Machine-learning estimates, not calculations

We ran ML-r2SCAN+rVV10 on a Cr(110) coating on scheelite-type LiYF4(112) (remark: this method failed a lab check: a work of adhesion's change between two substrates) and found that its work of separation is 0.83 J/m². When the Hf2Te(100)/NdZn(110) interface is calculated with ML-r2SCAN+rVV10, the work of separation is 1.91 J/m². When Fm-3m Cu(100) on Fm-3m YH2(110) is calculated with ML-r2SCAN+rVV10, the work of separation is 1.88 J/m². We ran ML-r2SCAN+rVV10 on Os(0001) on WB(110) (α-MoB structure) (remark: this method has passed no lab check, and failed one on pairs that react) and found that its work of separation is 4.68 J/m².